Machine-learning estimates, not calculations

[surrogate HSE06] monoclinic ZrO2, single P atom replacing O directly beside one H atom in an interstitial position (remark: shallow levels aren't counted): transition level above valence band (+2/0) = 2.38 eV
[ML-predicted HSE06] zinc-blende GaAs (F-43m), Mg-on-Ga substitution immediately neighbouring Mg on the Ga sublattice: binding energy (positive if they attract) (Mg_Ga(-1) + Mg_Ga(-1) + h⁺ → Mg_Ga–Mg_Ga(-1)) = -0.05 eV
[surrogate HSE06] hexagonal GaN, complex of the N vacancy and a vacancy on the N site (remark: shallow levels aren't counted): ε(+1/0) above the valence band maximum = 2.48 eV
[estimated r2SCAN] C (Fd-3m), Ti_C–V_C pair carrying total charge 0, diamond-cubic: migration energy = 8.77 eV
[ML-predicted HSE06] WSe2 (P63/mmc), B_int, q = +1, bulk 2H: migration barrier = 1.18 eV
[ML-HSE06] hexagonal La2O3, vacancy on the La site beside Mn at a La site (remark: shallow levels aren't counted): ε(-3/-4) above the valence band maximum = 2.99 eV
[ML-predicted HSE06] crystalline InGaZnO4, with Ga and Zn ordered in rows, nearest-neighbour configuration of B occupying one Zn site and substitutional Ag on the Ga site (remark: shallow levels aren't counted): 0/-1 ionization level above the VBM = 1.29 eV
[estimated HSE06] α-quartz SiO2 (P3221), I on O's site next to S on O's site: charge-conserving binding energy for I_O(+1) + S_O(+1) → I_O–S_O(+2) = -0.07 eV
[ML-HSE06] 3C-SiC (F-43m), Fe_Si-Pd_C pair: binding energy of the complex formed via Fe_Si(0) + Pd_C(+2) → Fe_Si–Pd_C(+2) = 1.14 eV
[estimated hybrid DFT (HSE06)] diamond cubic Si (Fd-3m), pair made of substitutional S and a vanadium interstitial: E_bind (Fermi energy at the valence band edge, energy cost of separating the pair) = -0.23 eV
[surrogate HSE06] α-Al2O3, substitutional Y on the Al site as a nearest neighbour of an interstitial Li atom: stabilization energy of the pair in Y_Al(0) + Li_i(+1) → Y_Al–Li_i(+1) = 0.13 eV
[ML-estimated HSE06] bixbyite In2O3, single Ca atom replacing In as a nearest neighbour of a vacancy left by a missing In atom (remark: shallow levels aren't counted): E(+2/+1) − E_VBM = 0.38 eV
[ML-estimated HSE06] polar orthorhombic HfO2, Fe on Hf's site next to In on Hf's site: pair binding energy at total charge +2 = 0.16 eV
[surrogate HSE06] 2H-MoS2 (P63/mmc), B_Mo-H_i pair (remark: shallow levels aren't counted): thermodynamic charge transition level (0/-1) from the valence band = 0.15 eV
[ML-estimated r2SCAN] TiO2 (P42/mnm), Au in interstitial configuration [+2], rutile: energy barrier for diffusion (excluding formation) = 0.69 eV
[surrogate HSE06] wurtzite BeO, substitutional F on the O site next to the Na_i defect: pair binding energy at total charge 0 = 1.86 eV
[estimated HSE06] zircon-type HfSiO4, nearest-neighbor pair of interstitial Cu and a Fe atom occupying a Hf site: complex binding energy, Fe_Hf(-2) + Cu_i(+1) → Fe_Hf–Cu_i(-1) = 1.9 eV
[ML-estimated HSE06] zinc-blende ZnS (F-43m), As on S's site next to a vacancy of Zn (remark: shallow levels aren't counted): position of the -2/-3 level above the VBM = 2.59 eV
[ML-HSE06] cubic Sc2O3 (Ia-3), nearest-neighbor pair of substitutional Ti on the Sc sublattice and substitutional F on the O sublattice (remark: shallow levels aren't counted): ε(-1/-2) above the valence band maximum = 5.61 eV
[surrogate HSE06] Si2N2O (Cmc21), complex of a Ca_Si substitution and a V_N vacancy (remark: shallow levels aren't counted): thermodynamic -2/-3 level above the valence band = 5.66 eV
[ML-HSE06] cuprite Cu2O, Ti_Cu substitutional defect directly beside substitutional Te on the O site: binding energy (positive if they attract) (Te_O(0) + Ti_Cu(+1) → Te_O–Ti_Cu(+1)) = 0.36 eV
[surrogate r2SCAN] Y2O3 (Ia-3), S migration by the interstitial mechanism, bixbyite, charge -2: migration barrier = 1.71 eV
[ML-HSE06] CuAu-I ordered InGaAs2, nearest-neighbour pair of one F atom in place of a host As atom and substitutional Mn on the Ga site, an ordered alloy (remark: shallow levels aren't counted): transition level below conduction band (+1/0) = 0.03 eV
[ML-predicted HSE06] monoclinic Ga2O3, As-on-Ga substitution adjacent to C occupying one O site: pair binding energy for a Fermi level at the host's own trapped hole's level = -1.99 eV